{"formula": "crystalline V3TiN4 on amorphous HfO2 with 2 O/nm² between them", "xc": "ML-DFT-r2SCAN", "remark": "a learned potential made the glass; this method failed a lab check", "eWF [eV]": 4.7}
{"formula": "a-Al2O3 with a Ca3Al metal gate", "xc": "ML-DFT-r2SCAN", "remark": "a learned potential made the glass; this method failed a lab check", "eWF [eV]": 3.2}
{"formula": "TiZr on amorphous HfO2", "xc": "ML-DFT-r2SCAN", "remark": "a learned potential made the glass; this method failed a lab check", "eWF [eV]": 3.6}
{"formula": "FeRe on amorphous Al2O3", "xc": "ML-DFT-r2SCAN", "remark": "a learned potential made the glass; this method failed a lab check", "eWF [eV]": 4.4}
{"formula": "a-HfO2 with a MgCo metal gate", "xc": "ML-DFT-r2SCAN", "remark": "a learned potential made the glass; this method failed a lab check", "eWF [eV]": 3.3}
{"formula": "a-HfSiO4 with a Mo3Ti metal gate", "xc": "ML-DFT-r2SCAN", "remark": "a learned potential made the glass; this method failed a lab check", "eWF [eV]": 4.1}
{"formula": "a-SiO2 with an Al3Ca metal gate", "xc": "ML-DFT-r2SCAN", "remark": "a learned potential made the glass; this method failed a lab check", "eWF [eV]": 3.1}
{"formula": "a-HfO2 with an IrSr metal gate, interfacial oxygen 2 nm⁻²", "xc": "ML-DFT-r2SCAN", "remark": "a learned potential made the glass; this method failed a lab check", "eWF [eV]": 3.4}
{"formula": "a-ZrO2 with a Nb3Y metal gate, interfacial oxygen 4.5 nm⁻²", "xc": "ML-DFT-r2SCAN", "remark": "a learned potential made the glass; this method failed a lab check", "eWF [eV]": 3.6}
{"formula": "a-ZrO2 with an Au3Pd metal gate", "xc": "ML-DFT-r2SCAN", "remark": "a learned potential made the glass; this method failed a lab check", "eWF [eV]": 4.9}
{"formula": "a-HfSiO4 with a Zr3Pb metal gate", "xc": "ML-DFT-r2SCAN", "remark": "a learned potential made the glass; this method failed a lab check", "eWF [eV]": 4.0}
{"formula": "a-Al2O3 with a crystalline Ti3Pt metal gate", "xc": "ML-DFT-r2SCAN", "remark": "a learned potential made the glass; this method failed a lab check", "eWF [eV]": 3.9}
{"formula": "a-HfSiO4 with a BaLa metal gate", "xc": "ML-DFT-r2SCAN", "remark": "a learned potential made the glass; this method failed a lab check", "eWF [eV]": 3.6}
{"formula": "a-ZrO2 with a crystalline Zr3AgC4 metal gate", "xc": "ML-DFT-r2SCAN", "remark": "a learned potential made the glass; this method failed a lab check", "eWF [eV]": 3.7}
{"formula": "a-HfO2 with a TiPt metal gate", "xc": "ML-DFT-r2SCAN", "remark": "a learned potential made the glass; this method failed a lab check", "eWF [eV]": 3.8}
{"formula": "crystalline IrW on amorphous ZrO2", "xc": "ML-DFT-r2SCAN", "remark": "a learned potential made the glass; this method failed a lab check", "eWF [eV]": 4.4}
{"formula": "a-SiO2 with an In3Re metal gate", "xc": "ML-DFT-r2SCAN", "remark": "a learned potential made the glass; this method failed a lab check", "eWF [eV]": 4.1}
{"formula": "a-Al2O3 with a Ca3Hf metal gate, interfacial oxygen 4.5 nm⁻²", "xc": "ML-DFT-r2SCAN", "remark": "a learned potential made the glass; this method failed a lab check", "eWF [eV]": 3.2}
{"formula": "a-SiO2 with a Zn3Mo metal gate", "xc": "ML-DFT-r2SCAN", "remark": "a learned potential made the glass; this method failed a lab check", "eWF [eV]": 4.0}
{"formula": "a-ZrO2 with a Be3Ta metal gate", "xc": "ML-DFT-r2SCAN", "remark": "a learned potential made the glass; this method failed a lab check", "eWF [eV]": 3.8}
{"formula": "a-ZrO2 with a Pt3Sb metal gate", "xc": "ML-DFT-r2SCAN", "remark": "a learned potential made the glass; this method failed a lab check", "eWF [eV]": 4.9}
{"formula": "a-ZrO2 with a crystalline HfNb metal gate, interfacial oxygen 7 nm⁻²", "xc": "ML-DFT-r2SCAN", "remark": "a learned potential made the glass; this method failed a lab check", "eWF [eV]": 3.5}
{"formula": "a-ZrO2 with a crystalline W3Zn metal gate", "xc": "ML-DFT-r2SCAN", "remark": "a learned potential made the glass; this method failed a lab check", "eWF [eV]": 3.9}
{"formula": "a-ZrO2 with a crystalline Rh metal gate, interfacial oxygen 2 nm⁻²", "xc": "ML-DFT-r2SCAN", "remark": "a learned potential made the glass; this method failed a lab check", "eWF [eV]": 5.1}
{"formula": "a-HfSiO4 with a crystalline Sb3AlN4 metal gate", "xc": "ML-DFT-r2SCAN", "remark": "a learned potential made the glass; this method failed a lab check", "eWF [eV]": 4.3}
{"formula": "a-Al2O3 with an Os3Sr metal gate", "xc": "ML-DFT-r2SCAN", "remark": "a learned potential made the glass; this method failed a lab check", "eWF [eV]": 3.3}
{"formula": "TlAl on amorphous HfSiO4", "xc": "ML-DFT-r2SCAN", "remark": "a learned potential made the glass; this method failed a lab check", "eWF [eV]": 4.0}
{"formula": "Nb3Ta on amorphous ZrO2", "xc": "ML-DFT-r2SCAN", "remark": "a learned potential made the glass; this method failed a lab check", "eWF [eV]": 3.9}
{"formula": "crystalline PtNbC2 on amorphous HfSiO4", "xc": "ML-DFT-r2SCAN", "remark": "a learned potential made the glass; this method failed a lab check", "eWF [eV]": 4.8}
{"formula": "a-SiO2 with a largely disordered Mg3Mo metal gate", "xc": "ML-DFT-r2SCAN", "remark": "a learned potential made the glass; this method failed a lab check", "eWF [eV]": 3.3}
{"formula": "a-ZrO2 with a Ca3Be metal gate", "xc": "ML-DFT-r2SCAN", "remark": "a learned potential made the glass; this method failed a lab check", "eWF [eV]": 3.5}
{"formula": "a-HfO2 with a crystalline IrRu metal gate, interfacial oxygen 4.5 nm⁻²", "xc": "ML-DFT-r2SCAN", "remark": "a learned potential made the glass; this method failed a lab check", "eWF [eV]": 5.4}